Sc8Ti9WB36 (R-3m) by ML-r2SCAN → E 541 GPa
HfV4O8 (Imm2, no. 44) by ML-HSE06 → magnetic moment 0.001 μB per atom